Surrogate-model predictions

4H-SiC, one Ti atom in place of a host Si atom with Au occupying one C site as its nearest neighbour / ML-HSE06 (remark: shallow levels aren't counted) / -1/-2 level relative to the VBM 2.54 eV
m-HfO2, La on Hf's site next to P on O's site / ML-predicted HSE06 / binding energy (positive if they attract) (between neutral defects) 2.69 eV
wurtzite AlN, As at a site normally held by N next to B occupying one Al site / surrogate HSE06 / charge-conserving binding energy for As_N(+1) + B_Al(0) → As_N–B_Al(+1) 1.4 eV
baddeleyite (ZrO2), Hf_Zr substitution paired with substitutional Si on the O sublattice / estimated HSE06 (remark: shallow levels aren't counted) / +2/0 level, VBM-referenced 2.93 eV
HfZrO4 (Pc), S at an O site beside In on the Zr site, an ordered alloy / ML-predicted HSE06 / neutral-state association energy 1.49 eV